Predictions of a model fitted to DFT for materials that may not exist (not calculations)

Formula & Space group & Theory & ρ$_{0λ}$ along the best axis [×10⁻¹⁶ Ω m²] \\
\hline
La$_6$Si$_2$Ag$_{11}$Te$_5$Rh & No. 121 & ML-r2SCAN & 52.7 \\
Y6Pd5Zn & Cmmm & ML-r2SCAN & 11.2 \\
HfAl4ZnIr4Au & Pnma & ML-r2SCAN & 12.7 \\
lanthanum tin boride (La$_2$SnB) & No. 38 & ML-r2SCAN & 16.8 \\
V2MgSn & P21/m & ML-r2SCAN & 22.4 \\
Sc$_4$Sb$_5$Sn & No. 123 & ML-r2SCAN & 22.8 \\
SrVInSn2Rh2 & I-4m2 & ML-r2SCAN & 24.0 \\
Sr-Rh-Zn compound SrRhZn$_2$ & No. 160 & ML-r2SCAN & 12.9 \\
La-Fe-V compound LaFe$_5$V$_2$ & No. 71 & ML-r2SCAN & 14.5 \\
zirconium lithium selenide (Zr$_3$LiSe) & No. 63 & ML-r2SCAN & 15.0 \\
hafnium zirconium tin carbide (HfZr$_3$Sn$_2$C$_2$) & No. 156 & ML-r2SCAN & 12.3 \\
Ca-Y compound CaY & No. 129 & ML-r2SCAN & 28.2 \\
samarium cobalt germanide (Sm$_2$CoGe$_2$) & No. 12 & ML-r2SCAN & 32.9 \\
FeCu5Zn4 & C2/m & ML-r2SCAN & 10.1 \\
lanthanum cobalt iridium silicide (La$_2$CoIr$_3$Si$_4$) & No. 115 & ML-r2SCAN & 14.3 \\
Hf$_4$O$_2$Ni$_3$ & No. 164 & ML-r2SCAN & 13.7 \\